Task: estimate the ML-DFT-r2SCAN result for CsSc3O2N2 (No. 11).
Answer: hole effective mass 1.45 m_0

Task: estimate the ML-r2SCAN+rVV10 with HSE06 band edges result for an orthorhombic AlInN2(100) [wurtzite (11-20)]/cubic InP(110) heterostructure, coincidence cell 2.
Answer: barrier height for holes going from AlInN2 to InP -0.89 eV